Machine-learning estimates, not calculations

ScAlN2(010) [wurtzite (10-10)] on HfSe2(0001) was studied in ML-r2SCAN+rVV10, where its separation work equals 0.8 J/m².
Pbcn V2C(010) on Fd-3m LaNi2(111) was studied in ML-r2SCAN+rVV10, where its separation work equals 3.3 J/m².
P4/mmm FePt(100) on P-62m TaN(11-20) was studied in ML-r2SCAN+rVV10, where its separation work equals 2.9 J/m².
Ti3InN(111) on NdB6(111) was studied in ML-r2SCAN+rVV10, where its separation work equals 3.6 J/m².